# Properties predicted by machine learning for possibly hypothetical materials

Calculations on I4/mmm Gd2BiO2(103) on P6422 TaSi2(0001) with ML-r2SCAN+rVV10 yield a shortest distance across of 1.87 Å.
With ML-r2SCAN, we obtain for ScYCoZn (F-43m) a permittivity at 633 nm (ε1) of 0.8.
Calculations on Cu10 In1 K1 Te8 (Pmm2) with ML-r2SCAN+rVV10 yield a cohesive energy of 3.44 eV/atom.
Calculations on C4H11NO2Se (Pmn21) with ML-r2SCAN+rVV10 yield a distance to the next conduction band of 0.03 eV.
Calculations on B2 Cr1 Ga1 O6 (R-3) with ML-r2SCAN+U yield a magnetisation of 0.392 T.
Calculations on Ni8 Pt8 Sc7 Tc7 (I-4m2) with ML-r2SCAN yield a reflectance (450 nm) of 57.8 %.
Calculations on Ca5(AsO4)3F (P-1) with ML-r2SCAN yield a highest polar longitudinal frequency of 907 cm-1.
Calculations on Ba3 Bi2 O26 Pd9 Zr1 (P3m1) with ML-r2SCAN+rVV10 yield a density of 6.75 g/cm³.
Calculations on Ca2MgAg3Sb4 (P3m1) with ML-r2SCAN+rVV10 yield a permittivity at 633 nm (ε2) of 7.8.
With ML-r2SCAN+U, we obtain for Ba1 Mn1 O2 (I-42d) a hole mass (in the ab plane) of 7.1 m_e.
Calculations on La6 Mo1 O12 (R-3) with ML-r2SCAN+U yield a widest phonon gap of 54 cm-1.
Calculations on Be1 Hg1 S2 (Cm) with ML-r2SCAN yield a birefringence of 0.179.